Pt2Ni70Ga2Al3Mn3 (space group P4/mmm, tetragonal) by ML-r2SCAN, quasi-harmonic to first order -> mean linear thermal expansion at 300 K by r2SCAN 11.1 10⁻⁶/K
U4Co4GaSr intermetallic (space group Pmmm, orthorhombic) by ML-r²SCAN -> bulk modulus 86 GPa
K2TiI5 (space group Pm) by ML-r2SCAN+U+rVV10 -> hole mass 4.3 m_e
Fe3IrO7 (space group C2221) by ML-r2SCAN and HSE06 -> electronic permittivity 9.3
a-SiO2/(Ti,Th)Ox/a-HfO2 (Ti:Th = 75:25 in the interlayer) by ML-r²SCAN (remark: a learned potential made the glass; this method failed a lab check; the HfO2 is largely crystalline) -> threshold shift -0.137 V
GdNi9In2 intermetallic (space group P4/mbm, tetragonal) by ML-r²SCAN -> plasma frequency 3.22 eV
β-Al1.5In0.25Ga0.25O3/β-AlGaO3 heterojunction, strained to β-Ga2O3 (−201) by an ML model of a dielectric-dependent hybrid+SOC (remark: this method failed a lab check) -> electron barrier from the first layer into the second -0.20 eV
H31C21Br3N14O7 (121) (space group P21/c, monoclinic) by ML-r2SCAN+rVV10 -> surface energy 0.18 J/m²
MnCu3Ir5Pd3 intermetallic (space group Cmmm, orthorhombic), (131) facet by ML-r²SCAN -> surface energy 1.98 J/m²
Ni2Li4SbAsO8 (space group P21/m, monoclinic) by ML-DD-r2SCANH with spin-orbit coupling -> estimated band gap 4.54 eV
P4/ncc Sr3SiO5(110)/R-3c Al2O3(0001) interface by ML-r2SCAN+rVV10 (remark: this method failed a lab check) -> work of separation 2.01 J/m²
C10H14Cl2CoN2O2 (space group P-1, triclinic) by ML-r2SCAN+rVV10 -> hole mass 22.3 m_e
SnSi7N10 (space group Pc) by ML-r²SCAN -> electronic permittivity 4.52
AcBrF2 (space group Cmcm, orthorhombic) by ML-r²SCAN (remark: without LO-TO splitting) -> top optical phonon 354 cm⁻¹
strontium aluminum oxide Sr2Al2O5 (space group Ima2, orthorhombic), point defect N_O by ML-r2SCAN with HSE06 band edges (remark: further charges may be stable) -> transition level above valence band (0/-1) 1.93 eV
TiVAl6 intermetallic (space group Cmmm, orthorhombic) by ML-r²SCAN -> shear modulus 96 GPa
thallium protactinium oxide TlPa7O19 (space group P-6c2, hexagonal) by ML-r²SCAN -> estimated band gap 2.00 eV
Be4B deposited on AlGaN2(0001) by ML-r2SCAN with HSE06 band edges (remark: this method failed a lab check) -> electron barrier 0.67 eV
potassium silver uranium selenide K2AgU2Se6 (space group C2/c, monoclinic) by ML-r2SCAN+rVV10 -> hole mass 3.04 m_e
Mg2Mn3O8 (space group Pmn21) by ML-r²SCAN -> shear modulus 69 GPa
Ta(110) on a LiYF4(112) substrate by ML-r2SCAN+rVV10 (remark: this method failed a lab check) -> work of separation 0.77 J/m²
lanthanum nickel antimonide LaNi2Sb2 (space group Ima2, orthorhombic) by ML-r²SCAN -> shear modulus 41.3 GPa
Co(0001) on a KBr(001) substrate by ML-r2SCAN+rVV10 with HSE06 band edges -> electron barrier 2.26 eV
barium gallium silicide Ba3Ga2Si3 (space group Cmcm, orthorhombic), (010) facet by ML-r²SCAN -> work function 2.02 eV
NaTlCl2 (space group R-3m) by ML-r2SCAN+rVV10 -> hole mass 1.03 m_e
GaAs1−xPx (x = 0.1875)/GaAs heterojunction, strained to ZnTe (001) by ML-HSE06+SOC (remark: this method failed a lab check) -> electron barrier from the first layer into the second -0.05 eV
GaPO4 (space group P-43m) by ML-r²SCAN -> bulk modulus 86 GPa
copper cadmium oxide CuCd3O4 (space group Pmma, orthorhombic) by ML-r2SCAN+U -> shear modulus 47.4 GPa
KTaO3/K0.5Ag0.5Ta0.75Nb0.25O3 heterojunction, strained to GdScO3 (001) by an ML model of a dielectric-dependent hybrid+SOC (remark: this method failed a lab check) -> electron barrier from the first layer into the second -0.18 eV
Sn (space group I41/amd), dilute Al solute by ML-r²SCAN -> heat of solution from its element 0.38 eV
Sb8Te3 (01-15) (space group R-3m, rhombohedral) by ML-r2SCAN+rVV10 -> surface energy 0.47 J/m²
PrNbO4 (space group C2/c), (010) surface by ML-r²SCAN (remark: 4f levels left out) -> ionization potential 7.25 eV